Machine-learning estimates, not calculations

Task: estimate the estimated HSE06 result for a vacancy of Al next to interstitial Fe in wurtzite AlN [P63mc] (remark: shallow levels aren't counted).
Answer: ε(-1/-2) referenced to the valence band edge 3.19 eV

Task: estimate the ML-HSE06 result for the first-neighbour pair formed by Hf occupying one Si site and C at a site normally held by Si in 4H-SiC.
Answer: binding energy (positive if they attract) (between neutral defects) 0.23 eV

Q: What does surrogate HSE06 give for the S-on-O substitution and the Co interstitial on neighbouring sites in monoclinic ZrO2 [P21/c]?
A: The binding energy, neutral complex from neutral partners is 0.35 eV.

Q: What does estimated HSE06 give for substitutional As on the O site next to substitutional Se on the O site in θ-Al2O3?
A: The binding energy (Fermi level at the conduction band's bottom) is 0.37 eV.

Task: estimate the estimated HSE06 result for interstitial Ru atoms with charge +3 in TiO2 (anatase).
Answer: diffusion barrier 1.51 eV

Q: What does ML-estimated HSE06 give for a complex of one Be atom in an interstitial position and the V_Hf defect at nearest-neighbour separation in monoclinic HfO2 [P21/c]?
A: The binding energy in the neutral charge state is 8.09 eV.

Task: estimate the surrogate HSE06 result for a complex of a vanadium interstitial and a N interstitial in β-Ga₂O₃.
Answer: association energy for neutral defects (positive if bound) 2.52 eV

Task: estimate the surrogate HSE06 result for the As_O-Y_Mg pair in rock-salt MgO (remark: shallow levels aren't counted).
Answer: +5/+4 level relative to the VBM 0.11 eV

Q: What does ML-HSE06 give for one Sn atom in place of a host Ga atom directly beside one Zr atom in place of a host Ga atom in wurtzite GaN (remark: shallow levels aren't counted)?
A: The +2/+1 thermodynamic level (from VBM) is 3.06 eV.

Task: estimate the surrogate HSE06 result for a complex of substitutional Pd on the Si sublattice and a C interstitial in silicon.
Answer: binding energy in the neutral charge state 1.6 eV

Q: What does ML-predicted HSE06 give for interstitial Li beside a Cu_i interstitial in germanium?
A: The binding energy evaluated at the valence band's top is -0.13 eV.

Task: estimate the ML-HSE06 result for the Fe_Si-K_i pair in α-quartz SiO2 [P3221] (remark: shallow levels aren't counted).
Answer: +1/0 transition level relative to the CBM (downward) 6.46 eV